# Predictions of a model fitted to DFT for materials that may not exist (not first-principles results)

Calculations on a copper antisite on the lead site in Cu$_{2}$CdPbS$_{4}$ in No. 121 (under the most favorable growth conditions for the defect) with ML-r²SCAN with HSE06 band edges (remark: further charges may be stable) yield an E$_{form}$ (E$_{F}$ at midgap) of 0.94 eV.

Calculations on an aluminum atom occupying a silicon lattice site in Cd$_{2}$SnSiAs$_{4}$ in No. 82 with an ML model of the study of a defect (r²SCAN+rVV10, against HSE06's band edges) (remark: further charges may be stable) yield a defect formation enthalpy at mid-gap E$_{F}$ under the growth conditions most favourable to the defect of 0.25 eV.